Output of a DFT surrogate for real and hypothetical materials

We ran ML-DFT (r2SCAN) on amorphous Al43Zr31La26 oxide (remark: a learned potential made the glass) and found that its total dielectric constant (electronic + ionic) is 18.

When CdFeO3 (space group R-3) is calculated with ML-hybrid DFT (HSE06), the estimated bandgap energy is 1.3 eV.

We ran ML-DFT (r2SCAN) on Ca3Si2O7 (space group I4/mmm) and found that its conduction-band effective mass is 0.6 m_0.

We ran an ML model of the study of adsorption in HSE06+D4 (starting from r2SCAN's structures) on the (110) Mo3Al2C surface (space group P4_132) and found that its nitrogen adsorption energy E_ads at the HSE06-D4 level is -1.4 eV.

We ran an ML model of a dielectric-dependent hybrid + spin-orbit coupling on BiInO3/SrTiO3 on LaScO3(001) (remark: this method failed a lab check) and found that its valence band offset of the first layer with respect to the second layer is 0.4 eV.

We ran ML-DFT (r2SCAN) on Ba7Cd2Zn4Sn4O21 (space group Cmmm) and found that its estimated bandgap energy is 1.5 eV.

When a Sn (100)/Bi2O3 (−101) stack is calculated with ML-r2SCAN+rVV10 (remark: this method failed a lab check), the separation work is 0.5 J/m2.

We ran ML-r2SCAN, quasi-harmonic to first order on EuGd3O4F4 (space group P2_1) and found that its αV/3 at 300 K (r2SCAN) is 10 ppm/K.

When the F_Se defect in Ba2B4Se13 (space group P2_1/c) (in the growth limit that most favours this defect) is calculated with ML-r2SCAN with HSE06 band edges (remark: further charges may be stable), the formation energy ΔEf with the Fermi level at the center of the bandgap is 1.0 eV.

When the Si/Si1−xGex (x = 0.25) heterojunction, (001) orientation, at the in-plane lattice constant of Si0.65625Ge0.34375 is calculated with ML-HSE06 + spin-orbit coupling (remark: this method failed a lab check), the valence band offset of the first layer with respect to the second layer is -0.1 eV.

We ran ML-r2SCAN+rVV10 with HSE06 band edges on 1L-WS2 supported on NiAl (110) (remark: this method failed a lab check) and found that its Schottky barrier height for electrons is 0.7 eV.

When an In2S3 (001)/NdS2 (011) stack is calculated with ML-r2SCAN+rVV10 with HSE06 band edges (remark: 4f levels left out), the valence band offset of the film with respect to the substrate is -1.2 eV.

When NbV3Sb4O20 (space group P2) is calculated with ML-DFT (r2SCAN), the static dielectric constant is 21.

We ran ML-DFT (r2SCAN) on CaLa on amorphous HfO2 (remark: a learned potential made the glass) and found that its rigid work of separation is 3.0 J/m2.

When the (0001) Fe7Ge4 surface (space group R-3m) is calculated with ML-RPBE, the RPBE-calculated adsorption energy E_ads for NH3 is -0.7 eV.

We ran ML-DFT (r2SCAN) on AgTb2BS5 (space group C2/m) (remark: without LO-TO splitting) and found that its ω_max(Γ) is 819 cm^-1.

We ran an ML model of the study of adsorption in HSE06 (starting from r2SCAN+rVV10's structures) on the (111) surface of MgInGaTe2Se2 (space group P42/mnm) and found that its ΔE_ads(CO) at the HSE06 level is -0.4 eV.

We ran ML-DFT (r2SCAN) on the (100) YGeSi2 surface (space group Cmcm) and found that its work function is 4.0 eV.

When Ti8Si8Te2S (space group P2/m) is calculated with ML-DFT (r2SCAN) (remark: without LO-TO splitting), the ω_max(Γ) is 455 cm^-1.

We ran ML-DFT (r2SCAN) on the Si–Sc antisite pair in Sc4SiSe3 (space group I4/mmm) (charge: 0) and found that its formation energy of a pair of neighbouring anti-site defects is 7.1 eV.

We ran ML-r2SCAN+rVV10 on melt-quenched amorphous Al0.44Ta0.36Hf0.2Ox (remark: a learned potential made the glass) and found that its density is 6.6 g/cc.

When Ba6LiMg3As7 (space group P21/m) is calculated with ML-r2SCAN+rVV10, the compression modulus is 41 GPa.

We ran ML-DFT (r2SCAN) on Ta3Re2B2 (space group Cmmm) (remark: without LO-TO splitting) and found that its ω_max(Γ) is 691 cm^-1.

When the GaAs1−xSbx (x = 0.5)/Al0.9375Ga0.0625P0.25Sb0.75 heterojunction, (001) orientation, at the in-plane lattice constant of In0.125Ga0.875As is calculated with ML-HSE06 + spin-orbit coupling (remark: this method failed a lab check), the conduction band offset of the second layer with respect to the first layer is -0.1 eV.